amorphous Ta$_{16.3}$Si$_{11.9}$La$_8$O$_{38.3}$N$_{25.5}$ / ML-r2SCAN (remark: a learned potential made the glass) / energy of formation: -2.31 eV per atom
amorphous SbS$_3$ / ML-r2SCAN+D3 (remark: a learned potential made the glass) / energy of formation: -0.06 eV per atom
amorphous Mg$_{25.2}$Si$_{15.9}$Y$_{3.1}$O$_{44.1}$N$_{11.7}$ / ML-r2SCAN (remark: a learned potential made the glass) / energy of formation: -2.57 eV per atom
amorphous Sc$_{14.3}$Ta$_{10.2}$Si$_{9.5}$O$_{66}$ / ML-r2SCAN (remark: a learned potential made the glass) / energy of formation: -3.20 eV per atom